Task: estimate the ML-r2SCAN result for V2PdGa (P4/mmm).
Answer: bare plasma frequency ω_pl 3.7 eV